Machine-learning estimates for real and hypothetical materials:

Calculations on Sn4Zn2Li3 (P6_3/mmc) with ML-r2SCAN, quasi-harmonic to first order yield a mean linear thermal expansion at 300 K by r2SCAN of 18.5 10⁻⁶/K.